Estimated by a model fitted to DFT

## film of I4₁/amd ScVO₄(100) on P3̄m1 Nd₂O₂S(0001)
ML-r2SCAN+rVV10 results
work of separation per unit area: 1.04 J/m^2

## film of Pm3̄m TbMg(111) on Pm3̄m NdCd(100)
ML-r2SCAN+rVV10 results
work of separation per unit area: 1.9 J/m^2